Estimated by a model fitted to DFT

With estimated hybrid DFT (HSE06), we obtain for O_{P}–Mn_{i} in zincblende InP a binding energy of the complex (> 0 is attractive) for O_{P} (q = +1) + Mn_{i} (q = +1) ⇌ (O_{P}–Mn_{i}) (q = +2) of 0.09 eV.

With ML-hybrid DFT (HSE06), we obtain for Al_{Hf}–Be_{i} in orthorhombic HfO2 [Pca2_1] a binding energy of the complex (> 0 is attractive) for Al_{Hf} (q = -1) + Be_{i} (q = -2) ⇌ (Al_{Hf}–Be_{i}) (q = -3) of 0.06 eV.

With ML-estimated hybrid DFT (HSE06), we obtain for C_{O}–Fe_{i} in β-Ga2O3 (remark: shallow levels aren't counted) a (2+/+) level's depth below the conduction band minimum of 1.8 eV.

With ML-predicted hybrid DFT (HSE06), we obtain for As hopping between interstitial positions in rhombohedral TaLiO3 [R3c] (rhombohedral, q=+3) a migration barrier of 1.74 eV.

With ML-hybrid DFT (HSE06), we obtain for S_{O}–O_{i} in alpha-Al2O3 (remark: shallow levels aren't counted) a (0/2−) level relative to the valence band maximum of 4.48 eV.

Calculations on Ag_{Ge}–P_{Si} in zincblende SiGe (an ordered alloy) with ML-estimated hybrid DFT (HSE06) yield a binding energy of the complex (> 0 is attractive) for EF = Ev + Eg/2 of 0.99 eV.

Calculations on vacancy-mediated vanadium diffusion on the C sublattice in hexagonal SiC [P6_3mc] (4H, q=0) with ML-DFT (r2SCAN) yield a migration barrier of 4.57 eV.

Calculations on Cl_{i}–K_{i} in CuAu-I ordered GaInAs2 [P-4m2] (an ordered alloy) with surrogate hybrid DFT (HSE06) (remark: shallow levels aren't counted) yield a (2+/0) level relative to the valence band maximum of 0.13 eV.

With surrogate hybrid DFT (HSE06), we obtain for Ge_{Be}–Fe_{i} in wurtzite BeO [P6_3mc] (remark: shallow levels aren't counted) a (2−/4−) level relative to the valence band maximum of 9.09 eV.

Calculations on Mn_{Al}–W_{Al} in wurtzite AlN [P6_3mc] with ML-estimated hybrid DFT (HSE06) yield a binding energy of the complex (> 0 is attractive) for Mn_{Al} (q = 0) + W_{Al} (q = +2) ⇌ (Mn_{Al}–W_{Al}) (q = +2) of 0.93 eV.

Calculations on Co hopping between interstitial positions in tetragonal TiO2 [P4_2/mnm] (rutile, q=+2) with surrogate DFT (r2SCAN) yield a migration barrier of 1.18 eV.

Calculations on Ag on Zr's site next to As on Zr's site in monoclinic ZrO2 [P21/c] with ML-hybrid DFT (HSE06) yield a binding energy of the complex (> 0 is attractive) for Ag_{Zr} (q = -2) + As_{Zr} (q = +1) ⇌ (Ag_{Zr}–As_{Zr}) (q = -1) of 0.93 eV.

With ML-hybrid DFT (HSE06), we obtain for S on C's site next to interstitial Mn in C [Fd-3m] a binding energy of the complex (> 0 is attractive) for neutral defects of 3.07 eV.

Calculations on Al_{Si}–Ga_{Si} in diamond cubic Si [Fd-3m] with surrogate hybrid DFT (HSE06) yield a binding energy of the complex (> 0 is attractive) for Al_{Si} (q = -1) + Ga_{Si} (q = -1) + 2 h⁺ ⇌ (Al_{Si}–Ga_{Si}) (q = 0) of 0.6 eV.

Calculations on C_{N}–Sc_{Si} in β-Si3N4 [P6_3/m] with ML-hybrid DFT (HSE06) (remark: shallow levels aren't counted) yield a (2+/+) level's depth below the conduction band minimum of 5.42 eV.

With ML-predicted hybrid DFT (HSE06), we obtain for Zr_{Ca}–H_{i} in cubic CaF2 [Fm-3m] (remark: shallow levels aren't counted) a (+/0) level relative to the valence band maximum of 7.85 eV.

Calculations on Si on O's site next to interstitial Cl in tetragonal SrTiO3 [I4/mcm] with estimated hybrid DFT (HSE06) yield a binding energy of the complex (> 0 is attractive) for Si_{O} (q = +6) + Cl_{i} (q = +1) ⇌ (Si_{O}–Cl_{i}) (q = +7) of 0.32 eV.

With surrogate hybrid DFT (HSE06), we obtain for Hf_{In}–Lu_{In} in bixbyite In2O3 a binding energy of the complex (> 0 is attractive) for Hf_{In} (q = +1) + Lu_{In} (q = 0) ⇌ (Hf_{In}–Lu_{In}) (q = +1) of 0.06 eV.

With surrogate hybrid DFT (HSE06), we obtain for Li_{Zn}–Ni_{Zn} in wurtzite ZnO [P6_3mc] a binding energy of the complex (> 0 is attractive) for p-type limit, EF = Ev of 0.76 eV.

Calculations on interstitial C next to interstitial Ge in α-quartz GeO2 [P3121] with surrogate hybrid DFT (HSE06) yield a binding energy of the complex (> 0 is attractive) for C_{i} (q = 0) + Ge_{i} (q = +2) ⇌ (C_{i}–Ge_{i}) (q = +2) of 1.87 eV.

With ML-predicted hybrid DFT (HSE06), we obtain for Hf_{Si}–V_{Zr} in zircon-type ZrSiO4 a binding energy of the complex (> 0 is attractive) for Hf_{Si} (q = +1) + V_{Zr} (q = +1) ⇌ (Hf_{Si}–V_{Zr}) (q = +2) of 1.26 eV.

With ML-predicted hybrid DFT (HSE06), we obtain for S on O's site next to interstitial N in HfZrO4 [Pc] (an ordered alloy) (remark: shallow levels aren't counted) a (5+/3+) level relative to the valence band maximum of 1.34 eV.

Calculations on Ga on O's site next to Y on Si's site in Si2N2O [Cmc21] with ML-hybrid DFT (HSE06) yield a binding energy of the complex (> 0 is attractive) for neutral defects of 3.23 eV.

Calculations on Ga on La's site next to a vacancy of La in hexagonal La2O3 [P-3m1] with estimated hybrid DFT (HSE06) (remark: shallow levels aren't counted) yield a (−/3−) level relative to the valence band maximum of 1.62 eV.